| Formula | Space group | System | Method | Energy to exchange two nearby atoms [eV] |
|---|---|---|---|---|
| La3BiO6 | Ia-3 | Bi and La on each other's sites, charge: 0 | ML-DFT (r2SCAN) | 0.0 |
| MoRh₂B | P2₁/c, monoclinic | paired B-on-Rh and Rh-on-B antisites, charge: 0 | ML-DFT (r2SCAN) | 3.6 |
| Ca₅Ni₂P | I4/mcm, tetragonal | paired Ni-on-Ca and Ca-on-Ni antisites, charge: 0 | ML-DFT (r2SCAN) | 2.5 |
| MoFe₂ | P6₃/mmc, hexagonal | paired Mo-on-Fe and Fe-on-Mo antisites, charge: 0 | ML-DFT (r2SCAN) | 0.7 |
| K₂Sc₂P₂O | I4/mmm, tetragonal | paired K-on-Sc and Sc-on-K antisites, charge: 0 | ML-DFT (r2SCAN) | 3.3 |
| V₃ON | Cmcm, orthorhombic | paired N-on-O and O-on-N antisites, charge: 0 | ML-DFT (r2SCAN) | 0.1 |
| Zr4MoN4 | I4/m | Zr and Mo on each other's sites, charge: 0 | ML-DFT (r2SCAN) | 1.3 |
| Ca₂Ni₃Sn₅ | C2/m, monoclinic | paired Sn-on-Ca and Ca-on-Sn antisites, charge: 0 | ML-DFT (r2SCAN) | 1.5 |